# Estimates from a network trained on simulations for materials that may not exist

ML-r2SCAN+rVV10 gives ordered Ca0.5Sr0.5AgAs in P-3m1 a hole effective mass m_h* of 0.152 m_e.